Machine-learning estimates, not calculations

According to ML-estimated HSE, As on the C site complexed with vanadium on the Si site in 4H-SiC (P6₃mc) (remark: shallow levels aren't counted) has a transition level above valence band (+2/+1) of 0.66 eV.
According to ML-HSE06, Ta on the Ga site beside Nb at a Ga site in β-Ga2O3 (remark: shallow levels aren't counted) has a (+3/+2) level measured from the valence band maximum of 2.72 eV.
According to surrogate HSE06, substitutional scandium on the silicon sublattice beside an indium atom occupying a silicon site in β-Si3N4 (remark: shallow levels aren't counted) has a ε(+1/0) above the valence band maximum of 0.07 eV.
At the ML-HSE06 level, the Si_Al-Si_Al complex in theta-Al2O3 (remark: shallow levels aren't counted) shows a thermodynamic charge transition level (+2/0) from the valence band of 5.46 eV.
According to ML-HSE06, the Re-on-Zr substitution directly beside Ga at a site normally held by Zr in monoclinic ZrO2 (remark: shallow levels aren't counted) has a 0/-1 level, VBM-referenced of 3.91 eV.
According to ML-HSE06, a complex of interstitial Ni and substitutional F on the O site at nearest-neighbour separation in HfO2 (Pca21) (remark: shallow levels aren't counted) has a ε(+2/+1) referenced to the valence band edge of 2.98 eV.
According to ML-HSE06, Al on Si's site next to Y on Si's site in quartz (SiO2) (P3221) (remark: shallow levels aren't counted) has a ε(-1/-2) referenced to the valence band edge of 3.71 eV.
At the ML-HSE06 level, a single Fe atom replacing Al as a nearest neighbour of C at a site normally held by N in w-AlN (remark: shallow levels aren't counted) shows a thermodynamic -1/-2 level above the valence band of 4.46 eV.
At the surrogate HSE06 level, one Si atom in place of a host O atom with substitutional In on the Ge site as its nearest neighbour in rutile GeO2 (remark: shallow levels aren't counted) shows a ε(0/-1) above the valence band maximum of 2.67 eV.